Predictions of a model fitted to DFT for real and hypothetical materials (not calculations):

Task: estimate the ML-r2SCAN result for Cu5AuAl2 in I4/mmm.
Answer: plasma frequency 7.90 eV

Task: estimate the ML-r2SCAN result for Ta2Nb3W in Cmmm.
Answer: plasma frequency 7.25 eV

Q: What does ML-r2SCAN give for Sc9In2Al in P4/mmm, tetragonal?
A: The plasma frequency is 2.55 eV.

Task: estimate the ML-r2SCAN result for Mg4ZnGaRh in P6mm, hexagonal.
Answer: plasma frequency 4.49 eV

Task: estimate the ML-r2SCAN result for La7Sc48NbSn8 in Immm.
Answer: plasma frequency 1.22 eV

Q: What does ML-r2SCAN give for SrPdTe5 in I-4m2?
A: The plasma frequency is 4.07 eV.

Task: estimate the ML-r2SCAN result for La2MgScS5 in Cmc21.
Answer: plasma frequency 1.98 eV

Task: estimate the ML-r2SCAN result for Sc3Hf4NbN8 in R-3m, rhombohedral.
Answer: plasma frequency 5.53 eV

Q: What does ML-r2SCAN give for VPd6Zn5 in Cmmm, orthorhombic?
A: The plasma frequency is 2.85 eV.

Task: estimate the ML-r2SCAN result for HfNi5Sb in P4/mmm, tetragonal.
Answer: plasma frequency 2.57 eV

Q: What does ML-r2SCAN give for Mn6AlCu in P63/mcm?
A: The plasma frequency is 2.65 eV.

Q: What does ML-r2SCAN give for Y5Zn5Ga2 in C2/m, monoclinic?
A: The plasma frequency is 2.83 eV.